Q: What does ML-r2SCAN shifted to the HSE06 gap give for Hf$_2$B$_2$O$_7$ (No. 2)?
A: The double refraction for 589 nm light is 0.061.

Task: estimate the ML-r2SCAN+rVV10 shifted to the HSE06 gap result for B$_{11}$H$_{12}$Cl$_4$CuN$_2$ (No. 15).
Answer: double refraction for 589 nm light 0.062

Q: What does ML-r2SCAN+rVV10 shifted to the HSE06 gap give for P10H9Cl4Se3Pt (P2/c)?
A: The double refraction for 589 nm light is 0.27.

Task: estimate the ML-r2SCAN+rVV10 shifted to the HSE06 gap result for Cs$_3$Mg$_3$Be$_4$SiAs$_7$ (No. 9).
Answer: double refraction for 589 nm light 0.227

Task: estimate the ML-r2SCAN+rVV10 shifted to the HSE06 gap result for K$_4$BaNa$_2$Sb$_4$Pb$_2$Br$_{24}$ (No. 8).
Answer: double refraction for 589 nm light 0.059

Task: estimate the ML-r2SCAN+rVV10 shifted to the HSE06 gap result for Sr(H2Se)(SeH)2 (Pmc21).
Answer: double refraction for 589 nm light 0.155

Task: estimate the ML-r2SCAN+U shifted to the HSE06 gap result for Cu2TiAsO6 (P1).
Answer: double refraction for 589 nm light 0.91

Q: What does ML-r2SCAN+rVV10 shifted to the HSE06 gap give for Rb$_3$PaPoSe$_3$ (No. 160)?
A: The double refraction for 589 nm light is 0.42.